Estimates from a network trained on simulations for materials that may not exist:

1. K2AuP (Cmcm, orthorhombic), Ho-on-Au substitution: ML-DFT-HSE06 (remark: further charges may be stable; 4f levels left out) (0/+) donor level above the valence band 0.85 eV